Formula  Method  Work of adhesion W_adh for rigid separation [J/m²]
Mg(10-10)/single-layer α-In2Se3 (octahedral In down) junction  ML-r2SCAN+rVV10  2.40
Re(0001)/single-layer Bi2Te3 junction  ML-r2SCAN+rVV10  1.71
Pt3Sn(111)/single-layer PtTe2 junction  ML-r2SCAN+rVV10  1.41
1T-TaS2/single-layer Bi2Te3 junction  ML-r2SCAN+rVV10  0.28
ZrC(100)/single-layer BiOBr junction  ML-r2SCAN+rVV10  0.38
Au(110)/single-layer GaSe junction  ML-r2SCAN+rVV10  0.59
monolayer PtSe2 on NbN(100)  ML-r2SCAN+rVV10  1.55
Cu(110)/single-layer ZrSe3 junction  ML-r2SCAN+rVV10  1.60
Mg(0001)/single-layer PdSe2 junction  ML-r2SCAN+rVV10  3.45
monolayer BiOBr on ZrTe2  ML-r2SCAN+rVV10  0.21
NbS2/single-layer h-BN junction  ML-r2SCAN+rVV10  0.29
monolayer WSe2 on TaC(100)  ML-r2SCAN+rVV10  0.60
Re(0001)/single-layer SnSe junction  ML-r2SCAN+rVV10  2.65
In(101)/single-layer InSe junction  ML-r2SCAN+rVV10  0.35
Sb(0001)/single-layer GeSe junction  ML-r2SCAN+rVV10  0.36
Rh(110)/single-layer GeSe junction  ML-r2SCAN+rVV10  4.48